Predictions of a model fitted to DFT for real and hypothetical materials (not first-principles results):

ML-DFT-r2SCAN gives barium orthosilicate (Ba2SiO4) (space group I4/mmm) a mh of 1.71 mₑ.
ML-r2SCAN+U gives Rb2PbZnO4 (space group P2/m) a mh of 2.15 mₑ.
ML-r2SCAN+U gives ZnCr2S4O12 (space group Pc) a mh of 9.5 mₑ.
ML-r2SCAN+rVV10 gives LaY3S6 (space group P21/m) a mh of 0.80 mₑ.